formula, method, remark, result
amorphous Si0.7Zr0.3O1.45N0.36 on 4H-SiC, ML-r2SCAN with hybrid band edges, a learned potential made the glass; this method failed a lab check, CBO (barrier for electrons) 1.54 eV
YGe on Ga2AsP(001), ML-r2SCAN with HSE06 band edges, this method failed a lab check, n-type barrier height 0.82 eV